Properties predicted by machine learning.

| Crystal | Symmetry | Case | Theory | Remark | Result |
|---|---|---|---|---|---|
| a-Ta0.8Nb0.2Se1.52N0.65/single-layer MoS2 | - | - | ML-r2SCAN with hybrid band edges | a learned potential made the glass; this method failed a lab check | conduction band offset (insulator relative to the semiconductor) 0.9 eV |
| tetragonal Ag2MgSnS4 | I-42m | Mg vacancy (V_Mg) | ML-r2SCAN+rVV10 with HSE06 band edges | further charges may be stable | acceptor ionization energy (0/-) 0.5 eV |
| amorphous Si44W19H28Ti9 at 2.369 g/cm³ | - | - | ML-r2SCAN meta-GGA | a learned potential made the glass | total dielectric constant (electronic + ionic) 17 |
| Ge–Te–Se glass (21 at.% Ge, 21 at.% Te and 58 at.% Se) | - | - | ML-r2SCAN+rVV10 | a learned potential made the glass | formation energy -0.1 eV/atom |
| orthorhombic Hf2IrSi2 | Immm | (100)-oriented surface | ML-r2SCAN meta-GGA | - | workfunction 4.3 eV |
| Hf0.69Mg0.25La0.06Ox glass | - | - | ML-r2SCAN meta-GGA | a learned potential made the glass | total dielectric constant (electronic + ionic) 18 |
| rhombohedral Co4Rh5 | R-3m | (10-17)-oriented surface | ML-r2SCAN meta-GGA | - | E_surf 2.1 J m-2 |
| amorphous Ta36La34Nb30 oxide | - | - | ML-r2SCAN with HSE06's shift | a learned potential made the glass; this method failed a lab check | predicted optical band gap Eg from the Tauc plot 4.6 eV |